Surrogate-model predictions

HfZrO4 [Pc], carbon atom at an interstitial site beside titanium at a hafnium site, an ordered alloy
functional: estimated HSE06
remark: shallow levels aren't counted
position of the +2/0 level above the VBM: 3.13 eV

polar orthorhombic HfO2, nearest-neighbor pair of silicon at an oxygen site and a Si_Hf substitution
functional: ML-estimated HSE06
remark: shallow levels aren't counted
+2/0 level relative to the VBM: 3.25 eV

θ-Al2O3 [C2/m], substitutional Sn on the Al sublattice paired with interstitial Mn
functional: ML-estimated HSE06
remark: shallow levels aren't counted
position of the +3/+2 level above the VBM: 2.06 eV

diamond cubic Si [Fd-3m], nearest-neighbor pair of a Zn_Si substitution and a palladium atom occupying a silicon site
functional: estimated HSE06
remark: shallow levels aren't counted
thermodynamic charge transition level (0/-1) from the valence band: 0.93 eV

2H-WS2 [P63/mmc], B_W substitution paired with a Ga atom occupying a W site
functional: estimated HSE06
remark: shallow levels aren't counted
location of ε(0/-1) above the valence band edge: 0.31 eV

α-quartz SiO2 [P3221], nearest-neighbor pair of a potassium atom at an interstitial site and phosphorus in place of one oxygen atom
functional: ML-HSE06
remark: shallow levels aren't counted
0/-2 level, VBM-referenced: 7.29 eV

zinc-blende GaAs, nearest-neighbor pair of a Li interstitial and an extra, interstitial Li atom
functional: ML-predicted HSE06
remark: shallow levels aren't counted
ε(+2/0) above the valence band maximum: 1.26 eV

β-Ga2O3, nearest-neighbour pair of the In_Ga substitutional defect and Zn occupying one Ga site
functional: estimated HSE06
remark: shallow levels aren't counted
location of ε(+1/0) above the valence band edge: 0.65 eV

monoclinic ZrO2, Ba replacing a Zr atom paired with W on the Zr site
functional: ML-HSE06
remark: shallow levels aren't counted
position of the 0/-1 level above the VBM: 3.44 eV

bulk hexagonal BN, Nb_B-V_B pair
functional: ML-estimated HSE06
remark: shallow levels aren't counted
energy of the -2/-3 transition above the valence band top: 5.42 eV

CaF2 [Fm-3m], single B atom replacing Ca and interstitial F on neighbouring sites
functional: ML-estimated HSE06
remark: shallow levels aren't counted
+2/+1 level relative to the VBM: 0.67 eV

zinc-blende CdTe [F-43m], Ni interstitial beside As substituting for Te
functional: ML-HSE06
remark: shallow levels aren't counted
thermodynamic charge transition level (+1/0) from the valence band: 0.68 eV

2H-MoS2 [P63/mmc], complex of Y substituting for Mo and a Fe atom at an interstitial site
functional: surrogate HSE06
remark: shallow levels aren't counted
location of ε(0/-1) above the valence band edge: 0.95 eV

C [Fd-3m], extra, interstitial hydrogen atom beside phosphorus substituting for carbon
functional: ML-estimated HSE06
remark: shallow levels aren't counted
+2/+1 level relative to the VBM: 0.53 eV

wurtzite GaN, 1NN complex of an interstitial O atom with B substituting for Ga
functional: ML-predicted HSE06
remark: shallow levels aren't counted
+2/+1 level relative to the VBM: 0.17 eV

2H-WSe2, nearest-neighbor pair of Sc at a W site and Al substituting for W
functional: ML-predicted HSE06
remark: shallow levels aren't counted
transition level above valence band (-2/-3): 1.18 eV